# Values estimated by a neural network for possibly hypothetical materials

## Al2OSe2 in P-3m1, (0001) surface plane
ML-r2SCAN+rVV10 results
estimated electronic band gap of the surface: 2.67 eV

## Cr2CaF12 in P-1, (122) surface plane
ML-r²SCAN results
estimated electronic band gap of the surface: 0.54 eV

## Na2GeSeS2 in Cmc21, (110) surface plane
ML-r²SCAN results
estimated electronic band gap of the surface: 2.41 eV

## Sr3B2S6 in P1, (1-10) surface plane
ML-r2SCAN+rVV10 results
estimated electronic band gap of the surface: 2.44 eV

## CoNaO2 in P63/mmc, (10-10) surface plane
ML-r2SCAN+U results
estimated electronic band gap of the surface: 1.35 eV

## SmK3Si2O7 in P63/mcm, (21-30) surface plane
ML-r²SCAN results
remark: 4f levels left out
estimated electronic band gap of the surface: 2.54 eV

## Sc2Mg3N4 in P21/c, (010) surface plane
ML-r²SCAN results
estimated electronic band gap of the surface: 1.22 eV

## Sr2ZnGe2O7 in P-421m, (100) surface
ML-r²SCAN results
estimated electronic band gap of the surface: 3.03 eV

## Al4PbO8 in C2/m, (010) surface
ML-r²SCAN results
estimated electronic band gap of the surface: 1.53 eV

## NbInCa2O6 in P21/c, (010) surface plane
ML-r²SCAN results
estimated electronic band gap of the surface: 2.93 eV

## HgAg2SiS4 in Pc, (010) surface plane
ML-r2SCAN+rVV10 results
estimated electronic band gap of the surface: 1.22 eV

## MoMgCO6 in P21212, (001) surface plane
ML-r2SCAN+rVV10 results
estimated electronic band gap of the surface: 3.48 eV

## ZnPO3 in Cmcm, (101) surface plane
ML-r2SCAN+U results
estimated electronic band gap of the surface: 3.37 eV

## Ru2CaO6 in P63/mcm, (10-10) surface plane
ML-r²SCAN results
estimated electronic band gap of the surface: 0.45 eV

## Ga2Te3 in C2/c, (100) surface plane
ML-r2SCAN+rVV10 results
estimated electronic band gap of the surface: 0.85 eV

## Cs2Ag(SCN)3 in P21/c, (010) surface
ML-r²SCAN results
estimated electronic band gap of the surface: 3.59 eV

## Mn2YCr3Se8 in R-3m, (0001) surface
ML-r²SCAN results
estimated electronic band gap of the surface: 0.07 eV

## NbLi2F6 in P-31m, (0001) surface plane
ML-r²SCAN results
estimated electronic band gap of the surface: 0.50 eV

## GeSO4 in P-1, (001) surface plane
ML-r2SCAN+rVV10 results
estimated electronic band gap of the surface: 4.33 eV

## KPO2F2 in Pnma, (101) surface plane
ML-r²SCAN results
estimated electronic band gap of the surface: 5.97 eV

## Sn2Mg2SbP3 in C2, (100) surface plane
ML-r2SCAN+rVV10 results
estimated electronic band gap of the surface: 0.67 eV

## Fe2Cu2Ca3O5S2 in I4/mmm, (001) surface plane
ML-r²SCAN results
estimated electronic band gap of the surface: 0.90 eV

## MoNiS4 in Pbcn, (110) surface plane
ML-r2SCAN+U results
estimated electronic band gap of the surface: 0.43 eV

## ZnMg8N6 in P63/mcm, (10-11) surface plane
ML-r²SCAN results
estimated electronic band gap of the surface: 0.60 eV

## BaAgP in P63/mmc, (10-12) surface plane
ML-r²SCAN results
estimated electronic band gap of the surface: 0.43 eV

## CrBi7Sb24S48 in P1, (100) surface plane
ML-r²SCAN results
estimated electronic band gap of the surface: 0.96 eV

## YTlSe2 in R-3m, (0001) surface plane
ML-r2SCAN+rVV10 results
estimated electronic band gap of the surface: 1.38 eV

## MgBa2B6O12 in P-1, (101) surface plane
ML-r²SCAN results
estimated electronic band gap of the surface: 5.06 eV

## Cd2P2O7 in P-1, (01-1) surface plane
ML-r²SCAN results
estimated electronic band gap of the surface: 3.24 eV

## WAl2O5 in C2/m, (100) surface plane
ML-r²SCAN results
estimated electronic band gap of the surface: 1.12 eV

## Zr2Y2O7 in P21, (10-1) surface plane
ML-r²SCAN results
estimated electronic band gap of the surface: 4.06 eV

## NiP2O7 in P-1, (001) surface plane
ML-r²SCAN results
estimated electronic band gap of the surface: 0.51 eV